ML estimates for real and hypothetical materials (not simulated directly):

When Co3Cu4Pt2Au3 in Pmc21 is calculated with ML-r2SCAN, the largest principal value of ωp is 5.4 eV.
When Ga3Au2CuY3 in #2 is calculated with ML-r2SCAN, the interband ε2 at 1.5 eV is 28.